# ML estimates for known or invented materials (not simulated directly)

We ran ML-r²SCAN on MgLa2Fe3C6(100) (#38) and found that its work function is 2.23 eV.

When LaNi2Cu3(10-10) (#191) is calculated with ML-RPBE, the adsorption energy of H by RPBE is -0.56 eV.

We ran ML-r²SCAN on neutral V_Pt in PtO2 (#15) (Pt-rich conditions) and found that its defect formation energy is 5.40 eV.

We ran ML-r2SCAN+rVV10 on the (100) surface of CsCuZrSe3 (Cmcm) and found that its surface energy is 0.52 J/m².

We ran ML-HSE06+SOC on the interface of InP with GaSb0.5625As0.4375, (001) orientation, at the in-plane lattice constant of GaAs (remark: this method failed a lab check) and found that its hole barrier from the first layer into the second is -0.99 eV.

When K3Cu2Br7 (I4/mmm) is calculated with ML-r2SCAN+rVV10, the shear modulus is 11.4 GPa.

When BiGaO3(100) (#7) is calculated with ML-RPBE, the adsorption energy of H by RPBE is 0.26 eV.

When amorphous 71.8SiO2-25Al2O3-3.2B2O3 (mol%) is calculated with ML-r2SCAN+rVV10 (remark: a learned potential made the glass), the formation energy is -3.00 eV/atom.

We ran ML-r2SCAN with HSE06 band edges on ZnO(10-10) covered by VCo2Ga (remark: this method failed a lab check) and found that its electron barrier is -0.15 eV.

We ran ML-r2SCAN with HSE06 band edges on BaSi6 on ZnS(001) (remark: this method failed a lab check) and found that its electron barrier is 0.95 eV.

We ran ML-r2SCAN+U on ScWO4(010) (#65) (from the bulk band edges) and found that its ionization potential is 6.09 eV.

We ran ML-r2SCAN+rVV10 on the (01-17) surface of Ca4Hg2As2Se3 (P-3m1) and found that its ionization potential is 4.11 eV.